PrNdF6 [P321], F migration by the interstitial mechanism, charge: -1, path: the easiest by ML-r²SCAN on a learned potential's paths => migration barrier 0.32 eV
PdSe6Cl2 [P-1] by ML-r²SCAN and r²SCAN+rVV10 => static dielectric constant 9.1
Cu2Sc2MgGe2Te6Se2 [C2], antimony substituting for germanium (SbGe), under the most favorable growth conditions for the defect by ML-r²SCAN+rVV10 with HSE06 band edges (remark: further charges may be stable) => formation energy with Fermi level in mid gap 0.68 eV
SrLi2GeSe4 [I-42m] by ML-DFT-r2SCAN => shear modulus 20.4 GPa
InRh3 [Pm-3m] by ML-r²SCAN, quasi-harmonic to first order => mean linear thermal expansion at 300 K by r2SCAN 11.1 10⁻⁶/K
CeRb2Te3O12 [R-3m] by ML-DFT-r2SCAN => mean electron effective mass 1.61 electron masses
C14H11FAg2OS [P-1] by ML-DFT-HSE06 => predicted band gap 3.35 eV
Cu2ScFeSi2 [P-3m1] by ML-DFT-r2SCAN => resistivity at 300 K 41.2 μΩ cm
MnMg2O3 [P-3m1] by ML-DFT-r2SCAN => hole mass 5.7 m_e
Ir8Rh2Ni [C2/m] by ML-DFT-r2SCAN => plasma frequency 4.94 eV
Zn7SiGe2As [P-6m2] by ML-DFT-r2SCAN => plasma frequency 4.35 eV
Y6Zn2Si3Ge3 [Imm2] by ML-DFT-r2SCAN => bulk modulus 87 GPa
TiZr on amorphous HfO2 with 2 O/nm² between them by ML-DFT-r2SCAN (remark: a learned potential made the glass) => unrelaxed work of separation 3.98 J/m²
GaN/In0.3125Al0.5625Ga0.125N interface (substrate: GaN(10−10)) by ML-HSE06 + spin-orbit coupling (remark: this method failed a lab check) => hole barrier from the first layer into the second 0.01 eV
magnesium indium oxide [P2_1/m], neutral vacant indium site (VIn), In-rich conditions by ML-DFT-r2SCAN => formation energy 7.98 eV
Sr3Ca3Ge2Te8 [P6422] by ML-DFT-HSE06 => predicted band gap 1.85 eV
Ca3La3Bi4H3Cl6O9 [P-1], H on La's site by ML-r²SCAN with HSE06 band edges (remark: further charges may be stable) => transition level above valence band (+1/0) 1.12 eV
Ir with Pt in solid solution (750 K) by ML-DFT-r2SCAN => free energy of segregation to grain boundaries -0.31 eV
R-3 YI3(0001) covered by P2_1/c LaTaO4(100) by ML-r²SCAN+rVV10 (remark: this method failed a lab check) => work of separation 0.30 J/m²
InxGa1−xSb (x = 0.125)/AlAs interface (substrate: InP(001)) by ML-HSE06 + spin-orbit coupling (remark: this method failed a lab check) => electron barrier from the first layer into the second -0.20 eV
P6_3/mmc Mg(0001) contact to F-43m ErPtSb(110) by ML-r²SCAN+rVV10 with HSE06 band edges (remark: this method failed a lab check; 4f levels left out) => electron barrier 0.59 eV
Zr8As [I4/mmm], (301) surface by ML-DFT-r2SCAN => work function 4.01 eV
B6As4O15 [C222_1] by ML-DFT-r2SCAN => predicted band gap 5.05 eV
Hf2In2BaK3SbO12 [P3m1] by ML-DFT-PBEsol => formation energy -2.35 eV per atom
Ru6CuP4 [P-6m2] by ML-DFT-r2SCAN => resistivity at 300 K 49 μΩ cm
a-Se50As31Si15Ge4 by an ML model of a learned potential => density 3.74 g/cm³
Ga3PdRhSc3Si [P-6] by ML-DFT-r2SCAN => formation energy -0.90 eV per atom
amorphous Ca30Se45S25 by ML-r²SCAN with HSE06's shift (remark: a learned potential made the glass; this method failed a lab check) => predicted Tauc gap 2.18 eV
Co4V3Si (11-23) [R-3m] by ML-DFT-r2SCAN => work function 4.22 eV
Amm2 BaTiO3(100) covered by R-3m NaTlO2(10-14) by ML-r²SCAN+rVV10 with HSE06 band edges => valence offset (film less substrate) -0.17 eV
Sr2ZnPdPt [P21/m] by ML-DFT-r2SCAN => plasma frequency 3.34 eV
RbHPoOF4 [P2_1] by ML-DFT-r2SCAN => shear modulus 9.9 GPa